# Approximate values from a learned model for materials that may not exist (not first-principles results)

melt-quenched amorphous Zr0.71Si0.17Ba0.12Ox by ML-r2SCAN+rVV10 (remark: a learned potential made the glass) => Young's modulus 104 GPa
melt-quenched amorphous Zr–C–N (10 at.% Zr, 66 at.% C and 24 at.% N, ρ = 1.626 g/cm³) by ML-r2SCAN+rVV10 (remark: a learned potential made the glass) => Young's modulus 100 GPa
melt-quenched amorphous BLaAlOx (B:La:Al = 51:42:7) by ML-r2SCAN+rVV10 (remark: a learned potential made the glass) => Young's modulus 71 GPa
melt-quenched amorphous Ge–Te–Se–S (22 at.% Ge, 52 at.% Te, 18 at.% Se and 8 at.% S) by ML-r2SCAN+rVV10 (remark: a learned potential made the glass) => Young's modulus 18 GPa
amorphous La76Zr24 oxide by ML-r2SCAN+rVV10 (remark: a learned potential made the glass) => Young's modulus 88 GPa
melt-quenched amorphous In0.45Zn0.42Sn0.07Zr0.06Ox by ML-r2SCAN+rVV10 (remark: a learned potential made the glass) => Young's modulus 106 GPa
melt-quenched amorphous Ta0.56Si0.25Sr0.19Ox by ML-r2SCAN+rVV10 (remark: a learned potential made the glass) => Young's modulus 74 GPa
a-Fe–Zr–B–P (65 at.% Fe, 8 at.% Zr, 16 at.% B and 11 at.% P) by ML-r2SCAN (remark: a learned potential made the glass; the modulus is about 15% above a fully relaxed glass's) => Young's modulus 157 GPa
melt-quenched amorphous In0.71Sn0.19Hf0.1Ox by ML-r2SCAN+rVV10 (remark: a learned potential made the glass) => Young's modulus 115 GPa
melt-quenched amorphous Hf-Al-Y-O-N (cation ratio Hf:Al:Y = 51:27:22, N/(N+O) = 0.32) by ML-r2SCAN+rVV10 (remark: a learned potential made the glass) => Young's modulus 146 GPa
melt-quenched amorphous Ge–Si–Se–S (39 at.% Ge, 9 at.% Si, 32 at.% Se and 20 at.% S) by ML-r2SCAN+rVV10 (remark: a learned potential made the glass) => Young's modulus 28 GPa
amorphous Si60Ta40 oxynitride with 53% N by ML-r2SCAN+rVV10 (remark: a learned potential made the glass) => Young's modulus 141 GPa
amorphous Ba28Hf27Sc25Mg20 oxide by ML-r2SCAN+rVV10 (remark: a learned potential made the glass) => Young's modulus 87 GPa
melt-quenched amorphous Zn0.39Mg0.34Si0.27Ox by ML-r2SCAN+rVV10 (remark: a learned potential made the glass) => Young's modulus 96 GPa
a-Co–W–B (56 at.% Co, 21 at.% W and 23 at.% B) by ML-r2SCAN (remark: a learned potential made the glass; the modulus is about 15% above a fully relaxed glass's) => Young's modulus 216 GPa
melt-quenched amorphous Al-Y-Hf-O-N (cation ratio Al:Y:Hf = 44:37:19, N/(N+O) = 0.35) by ML-r2SCAN+rVV10 (remark: a learned potential made the glass) => Young's modulus 136 GPa
amorphous Si85Ta10Se5 at 2.435 g/cm³ by ML-r2SCAN+rVV10 (remark: a learned potential made the glass) => Young's modulus 119 GPa
amorphous Ag52Zn25W23 oxide by ML-r2SCAN+rVV10 (remark: a learned potential made the glass) => Young's modulus 55 GPa
melt-quenched amorphous Zr-Ba-O-N (cation ratio Zr:Ba = 64:36, N/(N+O) = 0.24) by ML-r2SCAN+rVV10 (remark: a learned potential made the glass) => Young's modulus 80 GPa
melt-quenched amorphous Ge–Sb–Te–Se (22 at.% Ge, 15 at.% Sb, 25 at.% Te and 38 at.% Se) by ML-r2SCAN+rVV10 (remark: a learned potential made the glass) => Young's modulus 19 GPa
a-Cu–Ge–Si (87 at.% Cu, 6 at.% Ge and 7 at.% Si) by ML-r2SCAN (remark: a learned potential made the glass; the modulus is about 15% above a fully relaxed glass's) => Young's modulus 90 GPa
amorphous Fe79B16Ni5 by ML-r2SCAN (remark: a learned potential made the glass; the modulus is about 15% above a fully relaxed glass's) => Young's modulus 164 GPa
melt-quenched amorphous Mg–Zr–N (66 at.% Mg, 20 at.% Zr and 14 at.% N) by ML-r2SCAN (remark: a learned potential made the glass; the modulus is about 15% above a fully relaxed glass's) => Young's modulus 60 GPa
a-Co–Ti–B (75 at.% Co, 10 at.% Ti and 15 at.% B) by ML-r2SCAN (remark: a learned potential made the glass; the modulus is about 15% above a fully relaxed glass's) => Young's modulus 168 GPa
melt-quenched amorphous Al0.58Mg0.24Zr0.18Ox by ML-r2SCAN+rVV10 (remark: a learned potential made the glass) => Young's modulus 139 GPa
a-Nb–Zr–Co (74 at.% Nb, 14 at.% Zr and 12 at.% Co) by ML-r2SCAN (remark: a learned potential made the glass; the modulus is about 15% above a fully relaxed glass's) => Young's modulus 96 GPa
melt-quenched amorphous Hf-La-Si-O-N (cation ratio Hf:La:Si = 86:9:5, N/(N+O) = 0.5) by ML-r2SCAN+rVV10 (remark: a learned potential made the glass) => Young's modulus 152 GPa
a-Ti–Zr–Ir (39 at.% Ti, 31 at.% Zr and 30 at.% Ir) by ML-r2SCAN (remark: a learned potential made the glass; the modulus is about 15% above a fully relaxed glass's) => Young's modulus 102 GPa
a-Fe–Nb–B (72 at.% Fe, 19 at.% Nb and 9 at.% B) by ML-r2SCAN (remark: a learned potential made the glass; the modulus is about 15% above a fully relaxed glass's) => Young's modulus 145 GPa
melt-quenched amorphous Si0.38La0.35Zr0.27Ox by ML-r2SCAN+rVV10 (remark: a learned potential made the glass) => Young's modulus 87 GPa
amorphous Zn57Si26Te17 oxide by ML-r2SCAN+rVV10 (remark: a learned potential made the glass) => Young's modulus 70 GPa
melt-quenched amorphous Sn–As–Se (26 at.% Sn, 37 at.% As and 37 at.% Se) by ML-r2SCAN+rVV10 (remark: a learned potential made the glass) => Young's modulus 26 GPa